Machine-learning estimates, not calculations

Compound	System	Functional	Binding energy at E_F = the host's own trapped hole's level [eV]
monoclinic HfO2	Cd on Hf's site next to interstitial F	surrogate HSE06	0.42